Calculated results with some random noise added

Formula	System	Method	(+2/+1) charge transition level below the CBM [eV]
baddeleyite-type HfO₂	oxygen-site nitrogen paired with hafnium-site magnesium	approximate HSE06	3.89